Machine-learning estimates, not calculations

compound & symmetry & system & method & remark & result \\
\hline
corundum (aluminum oxide) & - & Cl atom occupying an O lattice site complexed with a Sn atom occupying an Al lattice site & surrogate HSE & shallow levels aren't counted & transition level (0/-2) above E$_v$ 7.75 eV \\
zincblende aluminum arsenide & F$\bar{4}$3m, no. 216 & P atom occupying an Al lattice site complexed with a Ni interstitial & ML-HSE & shallow levels aren't counted & donor level (+1/0) below E$_c$ 1.04 eV \\
silicon-I & - & substitutional Se dopant complexed with a Cr interstitial & ML-HSE & - & E$_{bind}$ (energy cost of separating the pair) for neutral pair from neutral constituents 0.98 eV \\
diamond-cubic germanium & Fd$\bar{3}$m, no. 227 & migration of the K interstitial, 1+ charge state & ML-predicted r²SCAN & - & migration barrier 1.31 eV \\
bixbyite In2O3 & Ia-3 & interstitial Cr next to interstitial F & ML-HSE & - & E$_{bind}$ (energy cost of separating the pair) for $\mathrm{Cr_{i}}^{+3}$ + $\mathrm{F_{i}}^{-1}$ → ($\mathrm{Cr_{i}}$–$\mathrm{F_{i}}$)$^{+2}$ 1.31 eV \\
monoclinic HZO & Pc, no. 7 & P atom occupying a Zr lattice site complexed with a Cu interstitial, long-range-ordered alloy & ML-estimated HSE & - & E$_{bind}$ (energy cost of separating the pair) for neutral pair from neutral constituents 2.38 eV \\
4H-silicon carbide & P6$_3$mc, no. 186 & Si vacancy complexed with a K interstitial & ML-estimated HSE & - & E$_{bind}$ (energy cost of separating the pair) for $\mathrm{V_{Si}}^{0}$ + $\mathrm{K_{i}}^{+1}$ → ($\mathrm{V_{Si}}$–$\mathrm{K_{i}}$)$^{+1}$ 1.06 eV \\
bulk 2H-tungsten diselenide & P6$_3$/mmc, no. 194 & migration of the Cu interstitial, 2+ charge state & ML-predicted r²SCAN & - & migration barrier 0.59 eV \\